Machine-learning estimates, not calculations

formula	theory	W_sep [J m-2]
fcc Cu (111)/cubic Mo3Ga (111)	ML-predicted r2SCAN+rVV10	3.5
hexagonal SrPd5 (10-10)/CuAu-I-type MnPt (001)	ML-predicted r2SCAN+rVV10	4